# Surrogate-model predictions for materials that may not exist (not simulated directly)

ML-r2SCAN meta-GGA gives Mo3Pb on amorphous ZrO2 (remark: a learned potential made the glass) a unrelaxed work of separation of 0.7 J/m².
ML-r2SCAN meta-GGA gives amorphous SiO2 with an Au3Hf metal gate (remark: a learned potential made the glass) a unrelaxed work of separation of 0.5 J/m².
ML-r2SCAN meta-GGA predicts that NbNi on amorphous ZrO2 (remark: a learned potential made the glass) has a unrelaxed work of separation of 3.1 J/m².
ML-r2SCAN meta-GGA predicts that amorphous HfSiO4 with a Cu metal gate, interfacial oxygen 2 nm⁻² (remark: a learned potential made the glass) has a unrelaxed work of separation of 1.2 J/m².
ML-r2SCAN meta-GGA predicts that La3In on amorphous HfO2 (remark: a learned potential made the glass) has a unrelaxed work of separation of 3.0 J/m².
ML-r2SCAN meta-GGA predicts that amorphous Al2O3 with a crystalline TaV metal gate, interfacial oxygen 4.5 nm⁻² (remark: a learned potential made the glass) has a unrelaxed work of separation of 2.4 J/m².
ML-r2SCAN meta-GGA gives TiIr on amorphous SiO2 (remark: a learned potential made the glass) a unrelaxed work of separation of 2.1 J/m².
ML-r2SCAN meta-GGA predicts that amorphous HfO2 with an AlFe metal gate, interfacial oxygen 2 nm⁻² (remark: a learned potential made the glass) has a unrelaxed work of separation of 2.8 J/m².